Machine-learning estimates for possibly hypothetical materials.

ML-HSE run on trigonal EuGeAs (P-3m1) finished: estimated energy band gap = 0.00 eV